Machine-learning estimates, not calculations

[ML-HSE06] 3C-SiC, complex of interstitial Cu and interstitial Fe: energy lowering upon pairing, Cu_i(+1) + Fe_i(0) → Cu_i–Fe_i(+1) = 0.57 eV
[ML-estimated HSE06] wurtzite GaN in P63mc, B substituting for Ga next to one Na atom in an interstitial position: binding energy for all-neutral constituents = 0.26 eV
[surrogate HSE06] bulk 2H-WSe2, P_Se-S_Se pair: stabilization energy of the pair in P_Se(0) + S_Se(0) → P_Se–S_Se(0) = -0.02 eV
[ML-predicted HSE06] tetragonal ZrO2, Ag in interstitial configuration in the +1 charge state: migration enthalpy = 1.07 eV
[ML-r2SCAN] In0.5Ga0.5As, with In and Ga in alternate (001) planes (the real alloy is mostly random), diffusing Pt interstitials in the 0 charge state: diffusion barrier = 0.52 eV
[estimated HSE06] zinc-blende GaAs in F-43m, Cl interstitial paired with one Li atom in an interstitial position at nearest-neighbour distance (remark: shallow levels aren't counted): +2/0 charge-state transition energy above the VBM = 0.41 eV
[ML-HSE06] zinc-blende AlAs, N replacing an As atom paired with a H interstitial: binding energy evaluated at mid-gap = 1.04 eV
[ML-predicted r2SCAN] TiO2 in P42/mnm, zinc migration by the vacancy mechanism, rutile, on Ti's site, paired with a vacancy of Ti, charge -6: migration energy = 1.58 eV
[ML-predicted r2SCAN] Ga2O3 in C2/m, O-site Te with an adjacent O vacancy, q = +2, β-phase: hopping barrier for long-range diffusion = 2.76 eV
[ML-HSE06] θ-Al2O3, one F atom in place of a host O atom paired with As substituting for O at nearest-neighbour distance: complex binding energy for total charge 0 = 1.07 eV
[estimated HSE06] rutile GeO2 in P42/mnm, substitutional iron on the germanium sublattice paired with antimony in place of one germanium atom (remark: shallow levels aren't counted): ε(+2/+1) above the valence band maximum = 0.37 eV
[estimated HSE06] β-Si3N4, substitutional Te on the N sublattice beside Cd in place of one Si atom (remark: shallow levels aren't counted): transition level above valence band (+1/0) = 1.24 eV
[ML-predicted HSE06] MgO in Fm-3m, nearest-neighbor pair of Sb at a Mg site and a N_O substitution: binding energy (attraction positive) for N_O(-1) + Sb_Mg(+3) → N_O–Sb_Mg(+2) = 2.92 eV
[estimated r2SCAN] C54 TiSi2, Co_Si with a neighbouring V_Si: migration barrier = 1.3 eV
[estimated r2SCAN] Au in Fm-3m, Ta hopping via vacancies, fcc, on Au's site, paired with a vacancy of Au: migration barrier = 1.09 eV
[estimated HSE06] wurtzite ZnO, Si on interstitial sites with charge +2: hopping barrier for long-range diffusion = 1.07 eV
[ML-HSE06] zircon, ZrSiO4, magnesium substituting for silicon next to titanium on the zirconium site (remark: shallow levels aren't counted): transition level above valence band (-1/-2) = 1.56 eV
[surrogate HSE06] bixbyite Y2O3, nearest-neighbor pair of a K atom at an interstitial site and Hf in place of one Y atom: binding energy evaluated at mid-gap = -0.07 eV
[ML-r2SCAN] ZnTe in F-43m, Ti(i) in the 0 charge state, zinc-blende: rate-limiting migration barrier = 1.11 eV
[ML-estimated HSE06] wurtzite AlN, nearest-neighbour pair of Sc occupying one Al site and the Zr-on-Al substitution (remark: shallow levels aren't counted): transition level above valence band (0/-1) = 5.01 eV
[ML-estimated HSE06 hybrid DFT] diamond cubic Si in Fd-3m, In on Si's site next to interstitial vanadium (V, which isn't a vacancy): pairing energy for (In_Si-vanadium_i)^{+1} from In_Si^{-1} + vanadium_i^{+2} (isolated defects minus complex) = 1.12 eV
[surrogate HSE06] diamond, As on interstitial sites in the +1 charge state: kinetic barrier to long-range diffusion = 4.18 eV
[ML-HSE06] cuprite Cu2O, F in place of one O atom paired with Si replacing a Cu atom (remark: shallow levels aren't counted): +1/0 thermodynamic level below the CBM = 1.82 eV
[ML-HSE06] tungstenite (WS2) in P63/mmc, Zr on W's site next to a vacancy of S (remark: shallow levels aren't counted): transition level above valence band (0/-1) = 0.12 eV
[ML-predicted HSE06] InGaZnO4 in P2/m, germanium at an indium site next to hafnium in place of one gallium atom, an ordered alloy: complex binding energy with E_F at the conduction band's bottom = -0.17 eV
[ML-HSE06] α-quartz SiO2, Li_Si-Mg_Si pair: binding energy with the Fermi level at mid-gap = 0.47 eV
[estimated r2SCAN] ZnSe in F-43m, Sc(i) [+3], zinc-blende: migration enthalpy = 1.35 eV
[surrogate HSE06] orthorhombic Si2N2O, Ti on the Si sublattice adjacent to the Mn_i defect (remark: shallow levels aren't counted): transition level for -1/-2 relative to the VBM = 6.09 eV
[ML-predicted HSE06] A-type La2O3, C on La's site next to C on La's site: binding energy at E_F = the conduction band's bottom = -1.85 eV
[ML-predicted HSE06] zinc-blende InP, Si occupying one P site adjacent to the Lu_In substitutional defect: pair binding energy for a Fermi level at the valence band's top = 0.1 eV
[ML-HSE06] monoclinic HfO2, interstitial O atom as a nearest neighbour of substitutional P on the O site: binding energy at E_F = mid-gap = 2.78 eV
[ML-predicted HSE06] bulk 2H-MoS2, nearest-neighbor pair of a lithium interstitial and a rhenium atom occupying a molybdenum site: Fermi-level-dependent binding energy at the conduction band's bottom = -0.05 eV